ML-r²SCAN gives a neutral Pt vacancy in LiPtH3 in Cmcm (Pt-rich) a formation energy of 1.5 eV.
ML-r²SCAN predicts that the (110) facet of Al1 Ga1 Ge1 O5 in Pnnm, #58 (from the bulk band edges) has an ionization potential of 9.2 eV.